Within ML-r²SCAN, Sc2TaO in #166 is found to have a longitudinal sound speed of 5.4 km/s. ScLaRuPd in F-43m was studied in ML-r²SCAN, where its interband ε2 (0.5 eV) equals 81.